Surrogate-model predictions

polar orthorhombic HfO2 in Pca21, single Te atom replacing O as a nearest neighbour of the La_Hf substitutional defect by ML-predicted HSE06 (remark: shallow levels aren't counted) => ε(+5/+3) above the valence band maximum 0.96 eV